At the ML-r2SCAN+rVV10 with HSE06 band edges level, hexagonal CdS(11-20) on orthorhombic Ca3VN3(100) shows a band offset VBM(CdS) − VBM(Ca3VN3) of -1.6 eV. According to ML-HSE06, intermetallic MnRh2Pt6 in C2/m has an estimated band gap of 0.0 eV. According to ML-r²SCAN, C8H6O5Zn in Pca21 has an electronic part of the relative permittivity at the r²SCAN level of 2.8. At the ML-r²SCAN level, Sc3CoC4 on β-Ga2O3(-201) shows a specific interfacial energy of -3.9 J/m2. According to ML-r²SCAN, potassium indium sulfide (KIn5S8) in Cm has an electronic part of the relative permittivity at the r²SCAN level of 6.3. At the ML-r²SCAN level, the (0001) surface of Sc3In4S in R-3m shows an electron work function of 4.1 eV. At the ML-r2SCAN+rVV10 level, calcium magnesium sulfide (Ca3MgS4) in Cmmm (remark: without LO-TO splitting) shows a highest phonon wavenumber at q = 0 (without LO–TO splitting) of 317 cm⁻¹. At the ML-r2SCAN+rVV10 level, Fe(110) on PtCoO2(11−20) (delafossite structure) (remark: this method failed a lab check) shows an ideal work of separation of 3.5 J/m2. According to ML-r²SCAN, W alloyed with O (T = 450 K) has a Gibbs energy of GB segregation of -3.2 eV. According to ML-r²SCAN, a (1 0 3) slab of lithium beryllium aluminum oxide (LiBe2AlO4) in I-42m has a surface energy per unit area of 1.7 J/m2. At the ML-r2SCAN with HSE06's shift level, amorphous Si61Ge27Li12 oxide (remark: a learned potential made the glass; this method failed a lab check) shows an estimated Tauc optical gap of 5.6 eV. At the ML-r²SCAN level, aluminum boride (Al4B9) in R-3m shows an estimated band gap of 0.0 eV.